# Estimates from a network trained on simulations (not calculations)

When In4GaN5 (space group P21) is calculated with ML-r2SCAN shifted to the HSE06 gap, the direct-transition absorption coefficient α(589 nm) is 8 per μm.
When C8H12O2Se4 (space group P21/c) is calculated with ML-r2SCAN+rVV10 shifted to the HSE06 gap, the direct-transition absorption coefficient α(589 nm) is 0 per μm.
When Ca4MgCo3Si8O24 (space group P1) is calculated with ML-r2SCAN+U shifted to the HSE06 gap, the direct-transition absorption coefficient α(589 nm) is 0 per μm.
When Nb3AlBr10Cl8 (space group Cmcm) is calculated with ML-r2SCAN+rVV10 shifted to the HSE06 gap, the direct-transition absorption coefficient α(589 nm) is 0 per μm.
We ran ML-r2SCAN shifted to the HSE06 gap on Ba3SrCa2Te6O24 (space group P21/m) and found that its direct-transition absorption coefficient α(589 nm) is 0 per μm.
When Ti2IBr2Cl (space group Pmn21) is calculated with ML-r2SCAN+U+rVV10 shifted to the HSE06 gap, the direct-transition absorption coefficient α(589 nm) is 0 per μm.
When GaAsO4·H2O (space group C2/c) is calculated with ML-r2SCAN shifted to the HSE06 gap, the direct-transition absorption coefficient α(589 nm) is 0 per μm.
We ran ML-r2SCAN shifted to the HSE06 gap on Cs2SPu3O12 (space group C2/m) and found that its direct-transition absorption coefficient α(589 nm) is 0 per μm.
We ran ML-r2SCAN shifted to the HSE06 gap on LaSb3O9 (space group C2/m) and found that its direct-transition absorption coefficient α(589 nm) is 0 per μm.
When Pb5(PO4)3Cl (space group P63/m) is calculated with ML-r2SCAN shifted to the HSE06 gap with spin–orbit coupling, the direct-transition absorption coefficient α(589 nm) is 0 per μm.
When K3VTe4 (space group I-43m) is calculated with ML-r2SCAN+rVV10 shifted to the HSE06 gap, the direct-transition absorption coefficient α(589 nm) is 25 per μm.
When Cs2PdPu3O12 (space group C2/m) is calculated with ML-r2SCAN shifted to the HSE06 gap, the direct-transition absorption coefficient α(589 nm) is 9 per μm.